ML estimates (not simulated directly)

Calculations on the WTi/a-SiO2 interface with ML-r2SCAN meta-GGA (remark: a learned potential made the glass) yield an unrelaxed interfacial separation energy per unit area of 3.00 J/m2. Calculations on the Pb3Zn/a-Al2O3 interface with ML-r2SCAN meta-GGA (remark: a learned potential made the glass) yield an unrelaxed interfacial separation energy per unit area of 0.27 J/m2. With ML-r2SCAN meta-GGA, we obtain for Pb3Sn on amorphous Al2O3 (remark: a learned potential made the glass) an unrelaxed interfacial separation energy per unit area of 0.27 J/m2. With ML-r2SCAN meta-GGA, we obtain for the In3Ag/a-SiO2 interface (remark: a learned potential made the glass) an unrelaxed interfacial separation energy per unit area of 0.04 J/m2. With ML-r2SCAN meta-GGA, we obtain for the Sr3Mn/a-ZrO2 interface, interfacial oxygen 4.5 nm⁻² (remark: a learned potential made the glass) an unrelaxed interfacial separation energy per unit area of 3.25 J/m2. With ML-r2SCAN meta-GGA, we obtain for BiRu on amorphous ZrO2 (remark: a learned potential made the glass) an unrelaxed interfacial separation energy per unit area of 0.09 J/m2. Calculations on the crystalline Pd3Zr/a-ZrO2 interface with ML-r2SCAN meta-GGA (remark: a learned potential made the glass) yield an unrelaxed interfacial separation energy per unit area of 3.08 J/m2. With ML-r2SCAN meta-GGA, we obtain for the largely disordered Be3Pt/a-HfSiO4 interface (remark: a learned potential made the glass) an unrelaxed interfacial separation energy per unit area of 2.37 J/m2. With ML-r2SCAN meta-GGA, we obtain for the crystalline OsW/a-ZrO2 interface, interfacial oxygen 4.5 nm⁻² (remark: a learned potential made the glass) an unrelaxed interfacial separation energy per unit area of 3.01 J/m2. Calculations on the GaNi/a-ZrO2 interface, interfacial oxygen 2 nm⁻² with ML-r2SCAN meta-GGA (remark: a learned potential made the glass) yield an unrelaxed interfacial separation energy per unit area of 2.02 J/m2. With ML-r2SCAN meta-GGA, we obtain for the crystalline AlHf/a-ZrO2 interface (remark: a learned potential made the glass) an unrelaxed interfacial separation energy per unit area of 3.62 J/m2. With ML-r2SCAN meta-GGA, we obtain for the Nb3Ru/a-Al2O3 interface (remark: a learned potential made the glass) an unrelaxed interfacial separation energy per unit area of 2.71 J/m2. With ML-r2SCAN meta-GGA, we obtain for crystalline Pt3Ni on amorphous Al2O3 with 4.5 O/nm² between them (remark: a learned potential made the glass) an unrelaxed interfacial separation energy per unit area of 1.59 J/m2. Calculations on the Cr3W/a-SiO2 interface with ML-r2SCAN meta-GGA (remark: a learned potential made the glass) yield an unrelaxed interfacial separation energy per unit area of 1.86 J/m2. Calculations on the Al3Cu/a-HfO2 interface with ML-r2SCAN meta-GGA (remark: a learned potential made the glass) yield an unrelaxed interfacial separation energy per unit area of 1.97 J/m2. With ML-r2SCAN meta-GGA, we obtain for the crystalline YOs/a-ZrO2 interface, interfacial oxygen 2 nm⁻² (remark: a learned potential made the glass) an unrelaxed interfacial separation energy per unit area of 4.42 J/m2. With ML-r2SCAN meta-GGA, we obtain for the Mo3Ni/a-ZrO2 interface (remark: a learned potential made the glass) an unrelaxed interfacial separation energy per unit area of 2.77 J/m2. With ML-r2SCAN meta-GGA, we obtain for the Rh3Au/a-HfO2 interface (remark: a learned potential made the glass) an unrelaxed interfacial separation energy per unit area of 1.22 J/m2. Calculations on the Nb3V/a-Al2O3 interface with ML-r2SCAN meta-GGA (remark: a learned potential made the glass) yield an unrelaxed interfacial separation energy per unit area of 2.93 J/m2. With ML-r2SCAN meta-GGA, we obtain for the Ti3Ir/a-ZrO2 interface, interfacial oxygen 4.5 nm⁻² (remark: a learned potential made the glass) an unrelaxed interfacial separation energy per unit area of 4.26 J/m2. With ML-r2SCAN meta-GGA, we obtain for Ti3Ni on amorphous ZrO2 (remark: a learned potential made the glass) an unrelaxed interfacial separation energy per unit area of 4.27 J/m2. With ML-r2SCAN meta-GGA, we obtain for the Al3Zr/a-ZrO2 interface, interfacial oxygen 4.5 nm⁻² (remark: a learned potential made the glass) an unrelaxed interfacial separation energy per unit area of 3.10 J/m2. With ML-r2SCAN meta-GGA, we obtain for the Hf3Ta/a-HfO2 interface (remark: a learned potential made the glass) an unrelaxed interfacial separation energy per unit area of 3.91 J/m2. Calculations on Ir3Ni on amorphous HfO2 with 7 O/nm² between them with ML-r2SCAN meta-GGA (remark: a learned potential made the glass) yield an unrelaxed interfacial separation energy per unit area of 1.97 J/m2. Calculations on the crystalline Ta3Be/a-Al2O3 interface with ML-r2SCAN meta-GGA (remark: a learned potential made the glass) yield an unrelaxed interfacial separation energy per unit area of 3.45 J/m2. Calculations on Ti3Al on amorphous ZrO2 with 4.5 O/nm² between them with ML-r2SCAN meta-GGA (remark: a learned potential made the glass) yield an unrelaxed interfacial separation energy per unit area of 3.95 J/m2. With ML-r2SCAN meta-GGA, we obtain for the HfLa/a-HfO2 interface (remark: a learned potential made the glass) an unrelaxed interfacial separation energy per unit area of 2.99 J/m2. Calculations on the AgAu/a-ZrO2 interface with ML-r2SCAN meta-GGA (remark: a learned potential made the glass) yield an unrelaxed interfacial separation energy per unit area of 0.57 J/m2. Calculations on the crystalline RuHf/a-ZrO2 interface with ML-r2SCAN meta-GGA (remark: a learned potential made the glass) yield an unrelaxed interfacial separation energy per unit area of 4.20 J/m2. With ML-r2SCAN meta-GGA, we obtain for the Fe3Cd/a-ZrO2 interface (remark: a learned potential made the glass) an unrelaxed interfacial separation energy per unit area of 0.70 J/m2. Calculations on SrTi on amorphous HfO2 with 2 O/nm² between them with ML-r2SCAN meta-GGA (remark: a learned potential made the glass) yield an unrelaxed interfacial separation energy per unit area of 3.12 J/m2. With ML-r2SCAN meta-GGA, we obtain for the crystalline NbBeC2/a-ZrO2 interface (remark: a learned potential made the glass) an unrelaxed interfacial separation energy per unit area of 3.22 J/m2.